Approximate values: calculated results with some random noise added.

In approximate HSE06, the dopant energy at the interface relative to that in bulk AlAs associated with Be in place of Al or Ga at the interface of AlAs on GaAs(001) (1.56×10¹⁴ per cm²) is about -0.39 eV.
For nitrogen substituted for phosphorus at the interface of In0.5Al0.5P grown on In0.5Ga0.5P(001) (at a coverage of 1.55 × 10¹⁴ atoms cm⁻²), the approximate HSE06 ΔE for solute transfer (bulk In0.5Ga0.5P → bulk In0.5Al0.5P) is about -0.63 eV.
Here the VBO (MoTeS relative to Mo0.5W0.5Te2) for Mo0.5W0.5Te2 on MoTeS (remark: this method failed a lab check: barrier for holes) is given by approximate r2SCAN+rVV10 with HSE06 band edges as -1.34 eV.
Density functional theory with approximate r2SCAN puts the E(+1/0) - E_VBM for Ga on As's site next to Sn on Ga's site in zinc-blende GaAs (F-43m) (remark: Ga_As–Sn_Ga(+1) can rearrange into a lower defect; Ga_As–Sn_Ga(0) can rearrange into a lower defect) at about -0.66 eV.
Going by approximate HSE06, the E(-1/-2) - E_VBM for a F atom occupying an O lattice site paired with a Sr atom occupying a Hf lattice site in monoclinic hafnium dioxide (#14) (remark: at or just beyond a band edge in HSE06) should be about 4.93 eV.
Modelling tellurium substituted for arsenic at the interface of AlAs grown on GaAs(001) (at a coverage of 1.56 × 10¹⁴ atoms cm⁻²) with approximate r2SCAN, one finds that the dopant energy at the interface relative to that in bulk GaAs is about 0.05 eV.
In approximate HSE06, the metastable E_CBM - E(+1/0) associated with a Cl atom occupying an O lattice site paired with a La atom occupying a Zr lattice site in monoclinic zirconium oxide is about 4.5 eV.
If you need the ΦBp for CaMg2 on AlGaN2(10-10) (remark: this method failed its lab check), approximate r2SCAN with HSE06 band edges gives 2.45 eV.
Checked the approximate HSE06 E(+5/+1) - E_VBM for Al on Zn's site next to N on O's site in InGaZnO4 (P2/m, an ordered alloy) (remark: Al_Zn–N_O(+5) has rearranged away from the named sites; Al_Zn–N_O(+5) may not be converged; the host may rearrange around Al_Zn–N_O(+5)) and got 0.66 eV.
For MgAl2Se4 on WS2, we find the approximate r2SCAN+rVV10 with HSE06 band edges CBO (MgAl2Se4 relative to WS2) to be about 0.6 eV.
